{"compound": "1L-Bi2Te3 supported on Cd(10-10)", "method": "ML-r2SCAN+rVV10", "rigid work of separation [J m-2]": 0.4}
{"compound": "1L-SnS supported on Cu(111)", "method": "ML-r2SCAN+rVV10", "rigid work of separation [J m-2]": 1.0}
{"compound": "monolayer SnS on Ru(0001)", "method": "ML-r2SCAN+rVV10", "rigid work of separation [J m-2]": 2.3}
{"compound": "monolayer SnS on In(101)", "method": "ML-r2SCAN+rVV10", "rigid work of separation [J m-2]": 0.5}
{"compound": "1L-WSSe (Se side down) supported on TiN(110)", "method": "ML-r2SCAN+rVV10", "rigid work of separation [J m-2]": 0.9}
{"compound": "1L-Sb2Te3 supported on ZrN(100)", "method": "ML-r2SCAN+rVV10", "rigid work of separation [J m-2]": 1.3}
{"compound": "1L-Sb2Te3 supported on Pb(110)", "method": "ML-r2SCAN+rVV10", "rigid work of separation [J m-2]": 0.5}
{"compound": "1L-Sb2Te3 supported on ZrSiTe", "method": "ML-r2SCAN+rVV10", "rigid work of separation [J m-2]": 0.3}
{"compound": "1L-α-In2Se3 (tetrahedral In down) supported on Ni(100)", "method": "ML-r2SCAN+rVV10", "rigid work of separation [J m-2]": 3.6}
{"compound": "1L-PtSe2 supported on Sb(0001)", "method": "ML-r2SCAN+rVV10", "rigid work of separation [J m-2]": 0.3}
{"compound": "1L-BiOCl supported on VSe2", "method": "ML-r2SCAN+rVV10", "rigid work of separation [J m-2]": 0.2}
{"compound": "monolayer GaSe on Au(111)", "method": "ML-r2SCAN+rVV10", "rigid work of separation [J m-2]": 0.5}
{"compound": "1L-ZrS2 supported on NiAl(110)", "method": "ML-r2SCAN+rVV10", "rigid work of separation [J m-2]": 0.9}
{"compound": "1L-PtS2 supported on Bi(01-12)", "method": "ML-r2SCAN+rVV10", "rigid work of separation [J m-2]": 0.4}
{"compound": "monolayer WSSe (Se side down) on In(001)", "method": "ML-r2SCAN+rVV10", "rigid work of separation [J m-2]": 0.4}
{"compound": "1L-HfS2 supported on Au(110)", "method": "ML-r2SCAN+rVV10", "rigid work of separation [J m-2]": 0.7}
{"compound": "1L-ZrNCl supported on ZrSiSe", "method": "ML-r2SCAN+rVV10", "rigid work of separation [J m-2]": 0.2}
{"compound": "1L-antimonene supported on Fe(110)", "method": "ML-r2SCAN+rVV10", "rigid work of separation [J m-2]": 1.6}
{"compound": "1L-antimonene supported on NiSi2(111)", "method": "ML-r2SCAN+rVV10", "rigid work of separation [J m-2]": 0.8}
{"compound": "monolayer PdS2 on Pt3Sn(111)", "method": "ML-r2SCAN+rVV10", "rigid work of separation [J m-2]": 1.1}
{"compound": "1L-GaS supported on Hf(0001)", "method": "ML-r2SCAN+rVV10", "rigid work of separation [J m-2]": 5.5}
{"compound": "1L-SnS supported on Tl(10-10)", "method": "ML-r2SCAN+rVV10", "rigid work of separation [J m-2]": 0.5}
{"compound": "monolayer h-BN on Ir(100)", "method": "ML-r2SCAN+rVV10", "rigid work of separation [J m-2]": 0.5}
{"compound": "1L-PbI2 supported on ZrTe2", "method": "ML-r2SCAN+rVV10", "rigid work of separation [J m-2]": 0.2}
{"compound": "monolayer MoSSe (Se side down) on Td-WTe2", "method": "ML-r2SCAN+rVV10", "rigid work of separation [J m-2]": 0.3}
{"compound": "1L-WSSe (Se side down) supported on RhTe2", "method": "ML-r2SCAN+rVV10", "rigid work of separation [J m-2]": 0.3}
{"compound": "1L-SnS supported on HfSiS", "method": "ML-r2SCAN+rVV10", "rigid work of separation [J m-2]": 0.3}
{"compound": "1L-BiOCl supported on Pb(111)", "method": "ML-r2SCAN+rVV10", "rigid work of separation [J m-2]": 0.3}
{"compound": "monolayer ZrS2 on Ti3C2Cl2", "method": "ML-r2SCAN+rVV10", "rigid work of separation [J m-2]": 0.2}
{"compound": "1L-arsenene supported on NbN(100)", "method": "ML-r2SCAN+rVV10", "rigid work of separation [J m-2]": 1.4}
{"compound": "1L-GaTe supported on Y(0001)", "method": "ML-r2SCAN+rVV10", "rigid work of separation [J m-2]": 3.0}
{"compound": "1L-BiOCl supported on Sn(101)", "method": "ML-r2SCAN+rVV10", "rigid work of separation [J m-2]": 0.3}